Surrogate-model predictions for real and hypothetical materials

When Ti2CrF9 (C2) is calculated with ML-r2SCAN+U, the effective hole mass is 11.0 m0. When Cu2Ba2O5 (Pna21) is calculated with ML-r2SCAN, the electron effective mass is 6.9 m0. When B2SnS4 (C2/m) is calculated with ML-r2SCAN, the compression modulus is 31.4 GPa. When a (110) slab of W9Pd6Ni3Co14C9 (I-4m2) is calculated with ML-r2SCAN, the surface energy γ is 2.34 J/m². When Hg2Cu6K4Se9O27 (P-1) is calculated with ML-r2SCAN+U+rVV10, the electron effective mass is 13.8 m0. When Fe and Ge on each other's sites in SrFe9Ge4 (I4/mcm) (charge: 0) is calculated with ML-r2SCAN, the energy cost of swapping two nearby atoms is 0.89 eV. We ran ML-r2SCAN on CHfP2 (Pnma) and found that its enthalpy of formation is -0.62 eV atom⁻¹. We ran ML-r2SCAN on Zn2Ge3O8 (C2/m) and found that its enthalpy of formation is -1.77 eV atom⁻¹. We ran ML-r2SCAN+rVV10 with HSE06 band edges on the TbMg(111) (Pm-3m)/GeO2(10-10) (P3121) interface (remark: this method failed a lab check; 4f levels left out) and found that its electron injection barrier is 0.30 eV. When Ba2PbTc2O8 (P-3) is calculated with ML-r2SCAN+rVV10, the enthalpy of formation is -2.15 eV atom⁻¹. We ran an ML model of the study of adsorption in HSE06 (starting from r2SCAN's structures) on the (001) surface of TiNi6Sn (P4/mmm) and found that its NH3 adsorption energy (HSE06) is -0.83 eV. When MgLaAsO (R-3m) is calculated with ML-r2SCAN+rVV10 (remark: without LO-TO splitting), the highest phonon wavenumber at q = 0 (without LO–TO splitting) is 440 1/cm. When Cl_{O} in Si2ON2 (Cmc21) is calculated with ML-r2SCAN with HSE06 band edges (remark: further charges may be stable), the charge-state transition level (+/0) referenced to the VBM is 4.16 eV. When a (001) slab of PtIrRuNi (P4mm) is calculated with ML-r2SCAN, the WF is 5.18 eV. When TcGa4HfCaO11 (P-1) is calculated with ML-r2SCAN+U, the shear elastic modulus is 64 GPa. When IrZnSbO6 (C2) is calculated with ML-r2SCAN, the estimated E_gap is 0.21 eV.